Pnma CaGe2O5(100) on P-4m2 AlInAs2(100) [zincblende (110)] by ML-r2SCAN+rVV10 with HSE06 band edges → valence offset (film less substrate) -3.4 eV
orthorhombic Ta₃N₅(001)/orthorhombic FeSe₂(101) interface by ML-r2SCAN+rVV10 with HSE06 band edges → valence offset (film less substrate) -0.2 eV
monoclinic BiO₂(111̄)/rhombohedral RbLaO₂(0001) interface by ML-r2SCAN+rVV10 with HSE06 band edges → valence offset (film less substrate) -1.0 eV
tetragonal SrHCl(001)/monoclinic In₂Ge₂O₇(110) interface by ML-r2SCAN+rVV10 with HSE06 band edges → valence offset (film less substrate) 1.6 eV
cubic ZnS(110)/cubic MgS(100) interface by ML-r2SCAN+rVV10 with HSE06 band edges → valence offset (film less substrate) 0.2 eV
P-31m PbSb2O6(10-12) on P63mc GaN(11-20) by ML-r2SCAN+rVV10 with HSE06 band edges → valence offset (film less substrate) -0.7 eV
I4/mmm Ba4As2O(110) on F-43m InAs(100) by ML-r2SCAN+rVV10 with HSE06 band edges → valence offset (film less substrate) 0.2 eV
tetragonal PdS(110)/hexagonal MoS₂(0001) interface by ML-r2SCAN+rVV10 with HSE06 band edges → valence offset (film less substrate) -0.5 eV
tetragonal PbTiO₃(100)/rhombohedral NaInSe₂(112̄0) interface by ML-r2SCAN+rVV10 with HSE06 band edges → valence offset (film less substrate) -0.6 eV
monoclinic BiSe₂(100)/TiO₂(100) (P4₂/mnm) interface by ML-r2SCAN+rVV10 with HSE06 band edges → valence offset (film less substrate) 2.5 eV
Fm-3m SnTe(100) on P63mc ZnO(0001)A, fit 2 by ML-r2SCAN+rVV10 with HSE06 band edges → valence offset (film less substrate) 2.8 eV
orthorhombic Ag₂GeO₃(001)/wurtzite-derived Mg₂PN₃(100) interface by ML-r2SCAN+rVV10 with HSE06 band edges → valence offset (film less substrate) -0.3 eV
wurtz-stannite Cu₂ZnSiS₄(010)/rhombohedral CuInO₂(112̄0) interface by ML-r2SCAN+rVV10 with HSE06 band edges → valence offset (film less substrate) -0.1 eV
rhombohedral LiCoO₂(0001)/tetragonal ZnCN₂(100) interface by ML-r2SCAN+rVV10 with HSE06 band edges → valence offset (film less substrate) 0.8 eV
rock-salt NiO(100)/cubic CdSe(110) interface by ML-r2SCAN+rVV10 with HSE06 band edges → valence offset (film less substrate) 0.0 eV
triclinic In₄Sn₃O₁₂(001)/orthorhombic CaH₂(100) interface by ML-r2SCAN+rVV10 with HSE06 band edges → valence offset (film less substrate) -1.6 eV